Throughout this document, values are a machine-learned model's estimates of what the named functional would produce, not calculations or measurements. Some random noise has been added.

Our ML-HSE06 estimate of the neutral-pair binding energy (positive when the pair is more stable than its separate neutral parts) for the nearest-neighbour configuration of an interstitial Pd atom and one Pd atom in an interstitial position in bulk 2H-WS2 is 0.9 eV.
The segregation energy (minimum dopant energy over interface sites minus its energy within the semiconductor) for a single Co interstitial placed at the NbCo2Ga-on-Si(001) interface (remark: an idealized interface), according to ML-r2SCAN, is -2.2 eV.
The short answer is that the ML-HSE06 neutral-state binding energy for interstitial Zn with Li occupying one Ge site as its nearest neighbour in germanium is about 2.5 eV.
The ML-r2SCAN data give the dopant segregation energy for Te on a host lattice site at an interface site in the PtGe2/Ge(001) stack (remark: an idealized interface) as -2.6 eV.
Here the defect binding energy (pair and separate parts all uncharged, positive means bound) for an interstitial Ag atom next to an extra F atom between lattice sites in orthorhombic Si2N2O is given by ML-HSE06 as 4.5 eV.
When substitutional Ge at the interface of Si(001) with an overlayer of amorphous Hf0.6Mg0.4O1.6 (remark: an idealized interface; a learned potential made the glass) is treated with ML-r2SCAN, the best-site segregation energy is 0.4 eV.
We report the ML-r2SCAN+rVV10 separation energy per unit area (after relaxation, impurity kept on the side that minimizes the energy) for an interface holding O at 0.83 monolayer coverage between Au(111) and PdCoO2(01-12) (delafossite structure) (remark: this method has passed no lab check, and failed one on pairs that react) as about 0.6 J/m2.
The entry for a pair of adjacent defects in rutile TiO2 comprising one Au atom in an interstitial position and Te on the O sublattice (remark: all defects neutral) records the ML-HSE06 binding energy as about -0.74 eV.
Turning to the nearest-neighbour configuration of an extra B atom between lattice sites and interstitial Mn in La2O3 (P-3m1) (remark: all defects neutral), the ML-HSE06 defect-pair binding energy amounts to 2.2 eV.
In the case of the Ir2Si/Ge(110) interface with one C atom in place of a host Ge atom (remark: an idealized interface), the interface segregation energy from ML-r2SCAN is about -0.8 eV.
Method: ML-HSE06; property: defect-defect binding energy; structure: the Na_i defect and a single Te atom replacing Si on neighbouring sites in silicon (remark: all defects neutral); value: 0.54 eV.
For reference, the ML-HSE06 defect-pair binding energy (all species neutral, positive for attraction) for the 1NN complex of an empty O lattice site with W occupying one Zr site in HfZrO4 (Pc) is 1.71 eV.
If ML-HSE06 is used for interstitial Na and interstitial Au side by side in zinc-blende AlAs (remark: all defects neutral), the resulting defect-defect binding energy is about 1.83 eV.
We report the ML-HSE06 trapping energy (energy released when the neutral cluster binds one more neutral interstitial) for one Hf atom in an interstitial position trapped by the Ga3V cluster in germanium as 2.4 eV.
The ML-HSE06 pair stabilization energy (energy saved by combining two neutral defects into a neutral complex) for Mo occupying one Ga site adjacent to Cr on the Ga sublattice in β-Ga2O3 is about 0.9 eV.
In this work, the relaxed separation work (lower of the values for leaving the impurity on the film or on the substrate) for the Sn(100)/FeB-type HfSi(210) junction incorporating 3/4 ML of N (remark: this method has passed no lab check, and failed one on pairs that react) at the ML-r2SCAN+rVV10 level is about 1.02 J/m².
The ML-r2SCAN prediction for the relaxed separation work of the Ti(0001)/rhombohedral trifluoride-type AlF3(10-10) junction incorporating 7.5e14 atoms/cm² of P (remark: not checked against measurements) is about 0.9 J/m².
